Task: estimate the ML-DFT (r2SCAN) result for ZnAgSbS₄ (Pna2₁, orthorhombic).
Answer: hole mass 1.4 m_e

Q: What does ML-DFT (r2SCAN) give for a film of Al₃Sb on a-Al₂O₃ (remark: a learned potential made the glass; this method failed a lab check)?
A: The effective work function is 3.7 eV.

Task: estimate the ML-r2SCAN+rVV10 result for monoclinic NbTe₂(201̄) deposited on orthorhombic PbCl₂(101) (remark: this method failed a lab check).
Answer: work of separation 0.3 J/m²

Q: What does ML-DFT (r2SCAN) give for the (001) surface of SiSBr3F3 (C2/m)?
A: The surface energy is 0.0 J/m².

Task: estimate the ML-DFT (r2SCAN) result for a film of Cd₃Be on a-SiO₂ (remark: a learned potential made the glass).
Answer: unrelaxed work of separation 0.3 J/m²

Task: estimate the ML-r2SCAN+rVV10 with HSE06 band edges result for ZrSe₃ monolayer contacted by TiS₂ (remark: this method failed a lab check).
Answer: electron barrier 1.0 eV

Q: What does ML-r2SCAN with HSE06's shift give for amorphous Zn65P35 oxynitride with 50% N (remark: a learned potential made the glass; this method failed a lab check)?
A: The estimated Tauc gap is 3.3 eV.

Q: What does ML-r2SCAN+rVV10 with HSE06 band edges give for hexagonal ZnS(101̄0) contacted by fcc Rh(111) (remark: this method failed a lab check)?
A: The electron barrier is 1.6 eV.

Q: What does ML-DFT (r2SCAN) give for WBe₃N₄ (I4̄2m, tetragonal)?
A: The shear modulus is 117 GPa.

Task: estimate the ML-DFT (r2SCAN) result for Zn₅Rb₄K₁₀Cs₆P₁₀ (P1, triclinic) (temperature: 300).
Answer: mean lattice thermal conductivity with one isotope of each element at 300 K by the Boltzmann equation in r2SCAN 0.4 W/(m K)

Task: estimate the ML-r2SCAN with hybrid band edges result for WSe₂ monolayer covered by a-AlO₀.₃₃N₀.₇₈ (remark: a learned potential made the glass; this method failed a lab check).
Answer: electron barrier 0.9 eV

Q: What does ML-DFT (r2SCAN) give for a Ba₅Ge₂N₆(221) slab (C2/c, monoclinic)?
A: The ionization potential is 2.0 eV.